Predictions of a model fitted to DFT for materials that may not exist (not first-principles results).

Hf5Ge4 (space group P63/mcm), (10-10) surface by ML-BEEF-vdW, on RPBE's structures => adsorption energy ΔE_H calculated with the BEEF-vdW functional -1.07 eV
Li₃GaFe₂Mo₆O₂₄ (space group P1̄) by ML-HSE06 => estimated bandgap energy 3.89 eV
Pb (110)/ML GaTe junction by ML-r2SCAN+rVV10 => ideal work of separation (unrelaxed) 0.32 J/m²
Y₂Nb₄CoB₇ (space group P4̄2m) by ML-PBEsol => elastic shear modulus 132 GPa